Machine-learning estimates, not calculations

| crystal | functional | remark | ideal work of separation (W_sep) [J/m2] |
|---|---|---|---|
| titanium disilicide (111) [Fddd] deposited on hafnium digermanide (001) [Cmcm] | surrogate r²SCAN+rVV10 | - | 1.85 |
| tantalum disilicide (0001) [P6_422] deposited on NbIr(101) [P4/mmm] | surrogate r²SCAN+rVV10 | - | 4.97 |
| zirconium trialuminide (001) [I4/mmm] deposited on mercuric fluoride (110) [Fm-3m] | surrogate r²SCAN+rVV10 | this method failed a lab check: work of separation | 4.04 |
| cadmium(10-11) [P6_3/mmc] deposited on tantalum nitride (10-11) [P-62m] | surrogate r²SCAN+rVV10 | - | 1.71 |